Estimates for ideal, clean interfaces

[ML-r2SCAN+rVV10] Ca(001)–α-MoB-structured MoB(112) interface (remark: this method has passed no lab check, and failed one on pairs that react): work of separation = 2.41 J/m²
[ML-r2SCAN+rVV10] GaP(110) covered by rhombohedral LaAlO3(11-20): work of separation = 1.83 J/m²
[ML-r2SCAN+rVV10] Pt3Sn(111) on Ga2O3(100) (β-gallia structure) (remark: this method failed a lab check: a work of adhesion's change between two substrates): work of separation = 0.7 J/m²
[ML-r2SCAN+rVV10] Nb4N5(100) covered by VNi3(001): work of separation = 3.67 J/m²
[ML-r2SCAN+rVV10] SnTe(100) covered by K3OI(110): work of separation = 0.28 J/m²
[ML-r2SCAN+rVV10] Co2FeAl(100) covered by HfIr3(100): work of separation = 6.43 J/m²
[ML-r2SCAN+rVV10] Ni(110) covered by Nb2GaC(0001): work of separation = 4.86 J/m²
[ML-r2SCAN+rVV10] Pmn21 WTe2(001) on Cmcm ScSi(111): work of separation = 0.67 J/m²
[ML-r2SCAN+rVV10] V2O5(001) covered by MgPd(110) (remark: this method failed a lab check: work of separation): work of separation = 1.85 J/m²
[ML-r2SCAN+rVV10] GdInO3(10-10) covered by Sc3InN(100) (remark: this method failed a lab check: work of separation): work of separation = 3.25 J/m²
[ML-r2SCAN+rVV10] AgMg(110) on Ni2B(101) (CuAl2 structure) (remark: this method has passed no lab check, and failed one on pairs that react): work of separation = 2.96 J/m²
[ML-r2SCAN+rVV10] SrAg5(10-10) covered by Ti2N(111): work of separation = 2.3 J/m²
[ML-r2SCAN+rVV10] GaSb(111)A covered by YNi2(111) (remark: this method failed a lab check: work of separation): work of separation = 2.75 J/m²
[ML-r2SCAN+rVV10] Pm-3m TmMg(110) on Pm-3m ScAl3(100): work of separation = 2.4 J/m²
[ML-r2SCAN+rVV10] HfB2(0001) covered by Ta5B6(010): work of separation = 6.29 J/m²
[ML-r2SCAN+rVV10] InS(100) covered by BaO2(001): work of separation = 0.36 J/m²